Approximate values from a learned model for possibly hypothetical materials

(110) ScMg2Sn surface (Cmcm) / ML-r2SCAN+rVV10 / work function: 3.5 eV
glassy 70HfO2–30GeO2 (mol%) / ML-r2SCAN meta-GGA (remark: a learned potential made the glass) / static dielectric constant: 15
ScSeCl (I4_1cd) / ML-r2SCAN+rVV10 / predicted band gap: 1.7 eV
LaTe(100) on Dy2O3(110) / ML-r2SCAN+rVV10 (remark: this method failed a lab check) / work of separation: 0.9 J/m²